Estimates from a network trained on simulations for possibly hypothetical materials (not calculations):

Q: What does ML-r²SCAN give for the a-SiO₂/a-HfO₂ interface with Bi–Rb oxide interlayer (cation ratio 75:25) (remark: a learned potential made the glass; this method failed a lab check; the HfO2 is largely crystalline)?
A: The threshold voltage shift ΔVth is -1.168 V.

Task: estimate the ML-r²SCAN result for the a-SiO₂/a-HfO₂ interface with Be–Pr oxide interlayer (cation ratio 75:25) (remark: a learned potential made the glass; this method failed a lab check; the HfO2 is largely crystalline).
Answer: threshold voltage shift ΔVth -0.154 V